Na4SiO4 (P21/c, No. 14), (211) face
functional: ML-r²SCAN
ionization potential: 4.0 eV

Sn (Im-3m), dilute Au solute
functional: ML-r²SCAN
E_sol relative to the pure solute element: 0.1 eV

BaAu3Zn4 (P4/mmm, No. 123), (001) face
functional: ML-r²SCAN
electron work function: 1.9 eV

As(0001)/single-layer GeSe
functional: ML-r2SCAN+rVV10
work of adhesion W_adh for rigid separation: 0.4 J/m2

Mg3PN (Pm-3m)
functional: ML-r²SCAN
r2SCAN-BTE orientationally averaged lattice thermal conductivity at 300 K in the isotopically pure limit: 10 W m-1 K-1

V2FeGe (Ama2, No. 40)
functional: ML-r²SCAN
bare plasma frequency ωpl: 2.3 eV

Cu4Te2SeS (I-42m)
functional: ML-r²SCAN
shear modulus: 14 GPa

Fe(100)/single-layer phosphorene
functional: ML-r2SCAN+rVV10 with HSE06 band edges
remark: this method failed a lab check
n-type SBH: 0.7 eV